Estimated by a model fitted to DFT

Calculations on the Al-Ti pair (Al_{Ga}–Ti_{Ga}) in wurtzite gallium mononitride (P63mc) with ML-HSE06 hybrid DFT yield a pairing energy (energy cost of separating the pair) for p-type limit, E_F = E_v of 0.01 eV. With ML-predicted HSE06 hybrid DFT, we obtain for the Al-In pair (Al_{Ga}–In_{Ga}) in zinc blende gallium monoarsenide (F-43m) a pairing energy (energy cost of separating the pair) for neutral defects of -0.01 eV. Calculations on S on O's site next to Sc on Hf's site in HfO2 (Pca21) with estimated HSE06 hybrid DFT yield a pairing energy (energy cost of separating the pair) for (S_{O}–Sc_{Hf})^{+1} formed from S_{O}^{+2} + Sc_{Hf}^{-1} of 0.81 eV. Calculations on the Ge-F pair (Ge_{C}–F_{i}) in 3C-carborundum (F-43m) with surrogate HSE06 hybrid DFT yield a pairing energy (energy cost of separating the pair) for neutral defects of 1.24 eV. Calculations on the K-Nb pair (K_{Ga}–Nb_{In}) in monoclinic indium gallium zinc oxide (P2/m) (chemically ordered alloy) with surrogate HSE06 hybrid DFT yield a pairing energy (energy cost of separating the pair) for neutral defects of 5.03 eV. Calculations on Hf on Si's site next to N on O's site in Si2N2O (Cmc21) with ML-HSE06 hybrid DFT yield a pairing energy (energy cost of separating the pair) for (Hf_{Si}–N_{O})^{+2} formed from Hf_{Si}^{0} + N_{O}^{+1} + h⁺ of 0.9 eV. With ML-predicted HSE06 hybrid DFT, we obtain for the B-La pair (B_{Ga}–La_{Ga}) in zinc blende gallium(III) antimonide (F-43m) a pairing energy (energy cost of separating the pair) for (B_{Ga}–La_{Ga})^{0} formed from B_{Ga}^{0} + La_{Ga}^{0} of 0.25 eV. Calculations on Ga on Ge's site next to Zn on Ge's site in diamond-cubic Ge (Fd-3m) with ML-estimated HSE06 hybrid DFT yield a pairing energy (energy cost of separating the pair) for (Ga_{Ge}–Zn_{Ge})^{-3} formed from Ga_{Ge}^{-1} + Zn_{Ge}^{-2} of -0.88 eV. Calculations on interstitial C next to interstitial Cu in C (Fd-3m) with ML-estimated HSE06 hybrid DFT yield a pairing energy (energy cost of separating the pair) for p-type limit, E_F = E_v of 1.11 eV. Calculations on Cl on O's site next to Mo on Ga's site in β-Ga2O3 (C2/m) with ML-HSE06 hybrid DFT yield a pairing energy (energy cost of separating the pair) for (Cl_{O}–Mo_{Ga})^{+4} formed from Cl_{O}^{+1} + Mo_{Ga}^{+3} of -1.36 eV. Calculations on the Na-Ni pair (Na_{W}–Ni_{i}) in tungstenite (tungsten(IV) sulfide) (P63/mmc) with estimated HSE06 hybrid DFT yield a pairing energy (energy cost of separating the pair) for (Na_{W}–Ni_{i})^{-2} formed from Na_{W}^{-2} + Ni_{i}^{0} of 1.44 eV. Calculations on interstitial C next to interstitial Cr in wurtzite AlN (P63mc) with ML-estimated HSE06 hybrid DFT yield a pairing energy (energy cost of separating the pair) for (C_{i}–Cr_{i})^{-1} formed from C_{i}^{-2} + Cr_{i}^{+1} of 2.76 eV. Calculations on the Se-Ni pair (Se_{O}–Ni_{i}) in θ-aluminium oxide (C2/m) with ML-estimated HSE06 hybrid DFT yield a pairing energy (energy cost of separating the pair) for p-type limit, E_F = E_v of -1.73 eV. Calculations on Be on Hf's site next to a vacancy of O in HfSiO4 (I41/amd) with ML-estimated HSE06 hybrid DFT yield a pairing energy (energy cost of separating the pair) for E_F = E_v + E_g/2 of 2.34 eV. With ML-estimated HSE06 hybrid DFT, we obtain for the Li-Y pair (Li_{Hf}–Y_{Hf}) in monoclinic hafnium zirconate (Pc) (chemically ordered alloy) a pairing energy (energy cost of separating the pair) for (Li_{Hf}–Y_{Hf})^{-4} formed from Li_{Hf}^{-3} + Y_{Hf}^{-1} of -0.36 eV. Calculations on the Be-Y pair (Be_{Y}–Y_{i}) in bixbyite yttrium(III) oxide with ML-predicted HSE06 hybrid DFT yield a pairing energy (energy cost of separating the pair) for n-type limit, E_F = E_c of 1.76 eV. With ML-predicted HSE06 hybrid DFT, we obtain for the Ag-F pair (Ag_{Si}–F_{i}) in alpha-quartz silicon(IV) oxide a pairing energy (energy cost of separating the pair) for (Ag_{Si}–F_{i})^{-1} formed from Ag_{Si}^{-1} + F_{i}^{0} of 1.65 eV. With surrogate HSE06 hybrid DFT, we obtain for the N-Be pair (N_{Si}–Be_{i}) in c-elemental silicon a pairing energy (energy cost of separating the pair) for neutral defects of 1.74 eV. Calculations on the Ge-Sc pair (Ge_{In}–Sc_{In}) in bixbyite indium sesquioxide (Ia-3) with ML-estimated HSE06 hybrid DFT yield a pairing energy (energy cost of separating the pair) for (Ge_{In}–Sc_{In})^{+2} formed from Ge_{In}^{+1} + Sc_{In}^{+1} of -0.05 eV. With estimated HSE06 hybrid DFT, we obtain for the Br-La pair (Br_{Se}–La_{Zn}) in zinc blende ZnSe (F-43m) a pairing energy (energy cost of separating the pair) for E_F = E_v + E_g/2 of -0.29 eV. With ML-HSE06 hybrid DFT, we obtain for the Al-Ge pair (Al_{Si}–Ge_{Si}) in zircon-type ZrSiO4 a pairing energy (energy cost of separating the pair) for (Al_{Si}–Ge_{Si})^{+1} formed from Al_{Si}^{+1} + Ge_{Si}^{0} of 0.2 eV. With ML-estimated HSE06 hybrid DFT, we obtain for Ba on Be's site next to La on Be's site in wurtzite BeO (P63mc) a pairing energy (energy cost of separating the pair) for neutral defects of 0.79 eV. With ML-predicted HSE06 hybrid DFT, we obtain for the Ca-Ge pair (Ca_{B}–Ge_{B}) in h-boron nitride (P63/mmc) a pairing energy (energy cost of separating the pair) for (Ca_{B}–Ge_{B})^{-1} formed from Ca_{B}^{-1} + Ge_{B}^{0} of 0.56 eV. Calculations on the Li-Cl pair (Li_{Zn}–Cl_{i}) in wurtzite zinc monoxide (P63mc) with estimated HSE06 hybrid DFT yield a pairing energy (energy cost of separating the pair) for neutral defects of 3.54 eV.